Task: estimate the ML-r²SCAN+SOC result for KW₂SbO₈ (space group P-1).
Answer: valence spin splitting coefficient α 0.0000 eV Å

Task: estimate the ML-r²SCAN+SOC result for CsNaZrSe3 (space group Cmcm).
Answer: valence spin splitting coefficient α 0.0000 eV Å

Q: What does ML-r²SCAN+SOC give for Ag₂In₂TeSe₃ (space group C2)?
A: The valence spin splitting coefficient α is 0.5520 eV Å.

Task: estimate the ML-r²SCAN+SOC result for CeGdCu₂O₂Te₂ (space group P4mm).
Answer: valence spin splitting coefficient α 0.1039 eV Å